Estimates for ideal, clean interfaces

Calculations on Mo3B2(100) (P4/mbm)/SrSn(010) (Cmcm) with ML-predicted r2SCAN+rVV10 yield an interfacial work of separation of 1.84 J/m2.
With ML-predicted r2SCAN+rVV10, we obtain for BaAgP(10-10) (P63/mmc)/ZnTe(100) (F-43m) an interfacial work of separation of 0.98 J/m2.
With ML-predicted r2SCAN+rVV10, we obtain for Ni(001) on top of C54-type TiSi2(111) (remark: this method has passed no lab check, and failed one on pairs that react) an interfacial work of separation of 4.73 J/m2.
Calculations on P-6m2 WN(10-10) on Pbam Y4C5(010) with ML-predicted r2SCAN+rVV10 yield an interfacial work of separation of 2.06 J/m2.